Zn₆Ru₇Al₁₆ (No. 225) by ML-r²SCAN+rVV10 -> E_f -0.45 eV/atom
Bi₆TiO₈(PO₄)₂ (No. 5) by ML-r²SCAN+U -> E_f -2.02 eV/atom
Ni₂AlO₄ (No. 74) by ML-r²SCAN+U -> E_f -1.89 eV/atom
Cd3WN4 (P63mc) by ML-r²SCAN+rVV10 -> E_f -0.13 eV/atom
Mg₂Pb₂AsP₃ (No. 5) by ML-r²SCAN+rVV10 -> E_f -0.22 eV/atom
U₈Bi₈PtRh₇ (No. 156) by ML-r²SCAN+rVV10 -> E_f -0.58 eV/atom
Nb₄CAs (No. 12) by ML-r²SCAN -> E_f -0.54 eV/atom
Ca₃La₃Ni₄ (No. 38) by ML-r²SCAN -> E_f -0.12 eV/atom